# Approximate values from a learned model

| formula | symmetry | case | theory | result |
|---|---|---|---|---|
| Sc3CdSe | P21/m | - | ML-r2SCAN meta-GGA | estimated band gap 0.0 eV |
| monoclinic K₈O₃At₂ | C2/m | - | ML-HSE06 hybrid DFT | estimated band gap 2.0 eV |
| BaCaSiO4 | Pnma | (101) surface | ML-r2SCAN meta-GGA | surface energy σ 0.9 J/m² |
| Tm2V2S7 | Fd-3m | - | ML-r2SCAN+U | bulk modulus K 94 GPa |
| SrIr4P3 | P4/mmm | - | ML-r2SCAN meta-GGA | bulk modulus K 138 GPa |
| Na3Fe5O9 | P2/c | Fe migration by the vacancy mechanism, charge: 2, path: the easiest | ML-r2SCAN+U on a learned potential's paths | diffusion barrier 1.2 eV |
| orthorhombic BaBi₅Tl₂(130) surface | Immm | - | ML-r2SCAN meta-GGA | work function φ 3.7 eV |
| Xe(111) deposited on SrAs(101̄0) | - | - | ML-r2SCAN+rVV10 with HSE06 band edges | valence-band edge of the film above that of the substrate -5.2 eV |